| formula | space group | functional | adsorption energy of atomic nitrogen at the GGA-RPBE level [eV] |
|---|---|---|---|
| trigonal PrIrBr (01-11) surface | No. 164 | ML-RPBE | 0.09 |